Estimates only: a machine-learned model predicted what each named method would give, and no value below is a calculation or measurement. Some random noise has been added.

Surrogate r2SCAN meta-GGA predicts the interfacial work of separation for an overlayer of titanium aluminide (101) on ZrO2-terminated barium zirconate (001) with 8.0 atoms of B per square nanometre at the buried interface (remark: not checked against measurements) to be 1.20 J/m².
Q: What is the surrogate HSE06 hybrid DFT association energy (neutral pair from neutral constituents, energy released on pairing) for an arsenic–sodium defect pair (As_Zn–Na_i) in ZnTe? A: about 0.4 eV.
Surrogate r2SCAN meta-GGA predicts the work of separation (relaxed separated slabs minus the joined interface, per unit area, with the impurity on its preferred side) for an overlayer of ruthenium aluminide (110) on strontium hafnate (001) with Al at a coverage of 0.44 ML at the buried interface (remark: not checked against measurements) to be 1.7 J/m².
As for silver(111) on vanadium disilicide (11-21) with an amount of H equivalent to 0.57 ML where the two meet (remark: not checked against measurements), the work of separation after relaxation with surrogate r2SCAN meta-GGA comes out at 1.4 J/m².
Entry for TaCr₂ on silicon(111) with substitutional Ge on the Si site at the interface (remark: an idealized interface): surrogate r2SCAN meta-GGA dopant segregation energy = -0.1 eV.
